Properties predicted by machine learning for real and hypothetical materials

formula  symmetry  theory  Abbe no.
Ac₄K₄O₁₄P₂Pd  No. 1  ML-r2SCAN shifted to the HSE06 gap  34.0
BiKO₂  No. 15  ML-r2SCAN shifted to the HSE06 gap  15.6
GdINa₂O₆  No. 14  ML-r2SCAN shifted to the HSE06 gap  41.5
Na2HPO4  P21  ML-r2SCAN shifted to the HSE06 gap  82
ClFN₂  No. 15  ML-r2SCAN+rVV10 shifted to the HSE06 gap  33.8
Cl₁₂CrCs₄MoNaRb  No. 225  ML-r2SCAN+U+rVV10 shifted to the HSE06 gap  24.9
Ca₆Co₃Li₄O₃₄V₁₁  No. 2  ML-r2SCAN+U shifted to the HSE06 gap  12.4
CaBH3  C2/m  ML-r2SCAN shifted to the HSE06 gap  14.7
CdFeMg₆O₈  No. 65  ML-r2SCAN+U shifted to the HSE06 gap  34.4
C₂₀H₂₆CdN₄O₁₂S₂  No. 2  ML-r2SCAN+rVV10 shifted to the HSE06 gap  19.1
Bi₃BrO₄  No. 63  ML-r2SCAN+U shifted to the HSE06 gap  19.0
INa₂O₆Sc  No. 12  ML-r2SCAN shifted to the HSE06 gap  38.7
La₂O₅Sr₂  No. 46  ML-r2SCAN shifted to the HSE06 gap  36.2
Zn2Sb3O6Cl  P2/c  ML-r2SCAN+U+rVV10 shifted to the HSE06 gap  22.8
GdNpO₆Y  No. 163  ML-r2SCAN shifted to the HSE06 gap  27.8
InTiTaO6  R3  ML-r2SCAN shifted to the HSE06 gap  26.3
Cl₃CsK₂  No. 164  ML-r2SCAN+rVV10 shifted to the HSE06 gap  50.0
Ca₄Ge₄K₂O₁₆U  No. 2  ML-r2SCAN shifted to the HSE06 gap  44.4
AlCaF₆Rb  No. 5  ML-r2SCAN shifted to the HSE06 gap  114
Ag₂AlO₄Rh  No. 12  ML-r2SCAN shifted to the HSE06 gap  11.2
H₈LaMgOsZn  No. 2  ML-r2SCAN shifted to the HSE06 gap  12.3
Cl₄Fr₂I₂U  No. 139  ML-r2SCAN+U shifted to the HSE06 gap  29.2
C₉H₁₂AuIO₅  No. 2  ML-r2SCAN+rVV10 shifted to the HSE06 gap  18.2
C₁₆H₂₀CoN₁₄  No. 2  ML-r2SCAN+rVV10 shifted to the HSE06 gap  35.4
C28H36Bi2O4S2  P-1  ML-r2SCAN+rVV10 shifted to the HSE06 gap  14.9
AgO₈P₂V  No. 148  ML-r2SCAN shifted to the HSE06 gap  6.5
Br₅CsSr₂  No. 41  ML-r2SCAN+rVV10 shifted to the HSE06 gap  36.3
KLi₆O₆Sb  No. 166  ML-r2SCAN shifted to the HSE06 gap  48.6
ClO₂STl  No. 11  ML-r2SCAN shifted to the HSE06 gap  12.9
Cs₂O₃Pt  No. 12  ML-r2SCAN shifted to the HSE06 gap  10.2
F₆GaSb  No. 12  ML-r2SCAN shifted to the HSE06 gap  32.9
Mn₆MoO₁₃Te₂  No. 145  ML-r2SCAN+U shifted to the HSE06 gap  12.9